Task: estimate the ML-r²SCAN+rVV10 result for Ga₂Te₃ (gallium(III) telluride) (space group I4₁md, tetragonal).
Answer: effective mass of electrons 0.5 m₀

Task: estimate the ML-r²SCAN+rVV10 result for Rb₂CuAuBr₆ (space group I4/mmm, tetragonal).
Answer: effective mass of electrons 0.23 m₀